Estimates from a network trained on simulations for known or invented materials (not calculations).

| Crystal | Symmetry | Theory | Result |
|---|---|---|---|
| TaVNi | Cmcm | ML-r2SCAN+rVV10 | average linear thermal expansion coefficient at 300 K 7.1 10⁻⁶/K |
| Mo₃Na₂Te₄ | P-1 | ML-r2SCAN+rVV10, quasi-harmonic to first order | r²SCAN orientation-averaged coefficient of linear thermal expansion at 300 K 18.8 10⁻⁶/K |
| Cd₂BeAs₆ | P4₂/nmc | ML-r2SCAN+rVV10, quasi-harmonic to first order | r²SCAN orientation-averaged coefficient of linear thermal expansion at 300 K 7.2 10⁻⁶/K |
| Np₃ScNa₄N₈ | C2/m | ML-r2SCAN, quasi-harmonic to first order | r²SCAN orientation-averaged coefficient of linear thermal expansion at 300 K 13.1 10⁻⁶/K |
| LiInS2 | R-3m | ML-r²SCAN | average linear thermal expansion coefficient at 300 K 24.2 10⁻⁶/K |
| Er₂TeAsC₅ | Cmmm | ML-r2SCAN+rVV10, quasi-harmonic to first order | r²SCAN orientation-averaged coefficient of linear thermal expansion at 300 K 9.9 10⁻⁶/K |
| GeCrN₂ | P4/mmm | ML-r2SCAN, quasi-harmonic to first order | r²SCAN orientation-averaged coefficient of linear thermal expansion at 300 K 9.2 10⁻⁶/K |
| Sr₂Hf₃Fe₃Si₃Rh₂ | Cmcm | ML-r2SCAN, quasi-harmonic to first order | r²SCAN orientation-averaged coefficient of linear thermal expansion at 300 K 9.6 10⁻⁶/K |
| YNi4In2 | P42/mnm | ML-r2SCAN, quasi-harmonic to first order | r²SCAN orientation-averaged coefficient of linear thermal expansion at 300 K 13.4 10⁻⁶/K |
| WMoB2 | Amm2 | ML-r2SCAN, quasi-harmonic to first order | r²SCAN orientation-averaged coefficient of linear thermal expansion at 300 K 5.5 10⁻⁶/K |
| CuBS₂ | P-4m2 | ML-r2SCAN, quasi-harmonic to first order | r²SCAN orientation-averaged coefficient of linear thermal expansion at 300 K 8.5 10⁻⁶/K |
| LuCsSi₄Te₁₀ | I-4 | ML-r2SCAN+rVV10, quasi-harmonic to first order | r²SCAN orientation-averaged coefficient of linear thermal expansion at 300 K 17.2 10⁻⁶/K |
| CaBaGe₆S₄O₄ | Cc | ML-r2SCAN, quasi-harmonic to first order | r²SCAN orientation-averaged coefficient of linear thermal expansion at 300 K 13.0 10⁻⁶/K |
| CsBeVS3 | R3m | ML-r2SCAN, quasi-harmonic to first order | r²SCAN orientation-averaged coefficient of linear thermal expansion at 300 K 14.5 10⁻⁶/K |
| Sn₂FeLa | Cmcm | ML-r²SCAN | average linear thermal expansion coefficient at 300 K 13.7 10⁻⁶/K |
| PdSrAs | P6₃/mmc | ML-r²SCAN | average linear thermal expansion coefficient at 300 K 14.1 10⁻⁶/K |
| TaLuO₄ | P2₁/c | ML-r2SCAN, quasi-harmonic to first order | r²SCAN orientation-averaged coefficient of linear thermal expansion at 300 K 4.7 10⁻⁶/K |
| Nb₂ThNiO₈ | C2 | ML-r2SCAN, quasi-harmonic to first order | r²SCAN orientation-averaged coefficient of linear thermal expansion at 300 K 8.3 10⁻⁶/K |
| Mg₅FeSi₄Ni₂ | Aea2 | ML-r²SCAN | average linear thermal expansion coefficient at 300 K 14.0 10⁻⁶/K |
| MgSiN2 | Pna21 | ML-r2SCAN+rVV10, quasi-harmonic to first order | r²SCAN orientation-averaged coefficient of linear thermal expansion at 300 K 3.7 10⁻⁶/K |
| Hf₃Sr₄O₁₀ | Pcca | ML-r²SCAN | average linear thermal expansion coefficient at 300 K 7.6 10⁻⁶/K |
| Ta₄Hf₂C₅ | C2/c | ML-r2SCAN, quasi-harmonic to first order | r²SCAN orientation-averaged coefficient of linear thermal expansion at 300 K 5.0 10⁻⁶/K |
| PtNiFe₂ | Pmmm | ML-r²SCAN | average linear thermal expansion coefficient at 300 K 11.5 10⁻⁶/K |
| Zr3Mo2C3N2 | P63/mmc | ML-r2SCAN, quasi-harmonic to first order | r²SCAN orientation-averaged coefficient of linear thermal expansion at 300 K 5.7 10⁻⁶/K |